Machine-learning estimates, not calculations

[estimated r2SCAN+rVV10] Cmcm TiSi₂(010)/P4/nmm Ba₂OTe(001) (remark: this method failed a lab check: work of separation): work of separation (WoS) = 0.91 J m⁻²
[estimated r2SCAN+rVV10] Fm3̄m PtSn₂(110)/F4̄3m BP(110) (remark: this method failed a lab check: work of separation): work of separation (WoS) = 1.76 J m⁻²
[estimated r2SCAN+rVV10] Pm3̄m BaNbO₃(110)/P3̄m1 ZrTe₂(0001): work of separation (WoS) = 0.58 J m⁻²
[estimated r2SCAN+rVV10] P6₃/mmc Ru(101̄1)/Fm3̄m KBr(100) (remark: this method failed a lab check: work of separation): work of separation (WoS) = 0.67 J m⁻²
[estimated r2SCAN+rVV10] I4/mcm TiSb₂(101)/P3̄m1 MgBr₂(0001) (remark: this method failed a lab check: work of separation): work of separation (WoS) = 0.23 J m⁻²
[estimated r2SCAN+rVV10] I4/mmm Pa(110)/Pn3̄m SiC₂N₄(111) (remark: this method failed a lab check: work of separation): work of separation (WoS) = 1.96 J m⁻²
[estimated r2SCAN+rVV10] P2₁2₁2 Pd₇Se₄(010)/Pnma MoGe₂(101): work of separation (WoS) = 2.92 J m⁻²
[estimated r2SCAN+rVV10] I4/m Nb₄N₅(001)/Fm3̄m NaH(100) (remark: this method failed a lab check: work of separation): work of separation (WoS) = 1.24 J m⁻²
[estimated r2SCAN+rVV10] F4̄3m BeTe(100)/C2/c Ba₂ZnO₃(001): work of separation (WoS) = 1.5 J m⁻²
[estimated r2SCAN+rVV10] Fm3̄m HoS(100)/P6₃/mmc CuS(0001): work of separation (WoS) = 1.96 J m⁻²
[estimated r2SCAN+rVV10] Pm3̄m YbPd(111)/P6₃/mmc ScTe(101̄0): work of separation (WoS) = 1.28 J m⁻²
[estimated r2SCAN+rVV10] P63/mmc Ti3Al(0001) on P63/mmc NiSb(0001): work of separation (WoS) = 4.09 J m⁻²
[estimated r2SCAN+rVV10] I4/mmm Pt₂Si(100)/P2₁/m Nb₂Se₃(101̄): work of separation (WoS) = 0.95 J m⁻²
[estimated r2SCAN+rVV10] Pm3̄m HoHg(110)/I4/mcm Ta₂Si(112): work of separation (WoS) = 3 J m⁻²
[estimated r2SCAN+rVV10] Fd3̄m YRh₂(100)/I4̄ ZnAl₂Se₄(001) (remark: this method failed a lab check: work of separation): work of separation (WoS) = 2.29 J m⁻²
[estimated r2SCAN+rVV10] P6₃/mmc Ti₂AlN(0001)/R3̄m Y₂C(101̄4): work of separation (WoS) = 2.69 J m⁻²